# Neural-network predictions for known or invented materials (not calculations)

With ML-r2SCAN+rVV10, we obtain for CoAlGe2Te6 (R3) a mean electron mass of 0.68 electron masses.

With ML-r2SCAN+rVV10, we obtain for CsNaSr2As2 (P4mm, #99) a mean electron mass of 0.246 electron masses.